In₃Ta₅ (C2/m) / ML-r2SCAN / least unscreened plasma energy over polarisations 2.40 eV
WHf₄Ta₄ (I4/mmm) / ML-r2SCAN / least unscreened plasma energy over polarisations 3.65 eV
HfFe₃B₁₁Rh (R3̄) / ML-r2SCAN / least unscreened plasma energy over polarisations 1.74 eV
Pt₄Sc₂GeSi (P4/mbm) / ML-r2SCAN / least unscreened plasma energy over polarisations 2.50 eV
MgAg2Ga2 (Pmmn) / ML-r2SCAN / least unscreened plasma energy over polarisations 5.74 eV
Ta3MnZn2C (Imm2) / ML-r2SCAN / least unscreened plasma energy over polarisations 1.71 eV
HfScAs₂ (I4₁/amd) / ML-r2SCAN / least unscreened plasma energy over polarisations 4.54 eV
ZrHf₂Ge (Cmcm) / ML-r2SCAN / least unscreened plasma energy over polarisations 2.15 eV
Ti4AlN2 (Cmcm) / ML-r2SCAN / least unscreened plasma energy over polarisations 2.10 eV
PtLu₂Te (R3̄m) / ML-r2SCAN+rVV10 / least unscreened plasma energy over polarisations 2.69 eV
Ga₄Au₃CuY₂ (P4̄m2) / ML-r2SCAN / least unscreened plasma energy over polarisations 5.23 eV
N2Ca2Zn3 (R-3m) / ML-r2SCAN / least unscreened plasma energy over polarisations 1.41 eV
CuRu₂Y₃ (P4/mmm) / ML-r2SCAN / least unscreened plasma energy over polarisations 4.37 eV
Y6Ni4Sn9Pd2 (C2/m) / ML-r2SCAN / least unscreened plasma energy over polarisations 2.27 eV
Pt₉Cr₂Ge (P4/mmm) / ML-r2SCAN / least unscreened plasma energy over polarisations 3.39 eV
V2Fe3CoAg2Pd2 (I4/mmm) / ML-r2SCAN / least unscreened plasma energy over polarisations 2.40 eV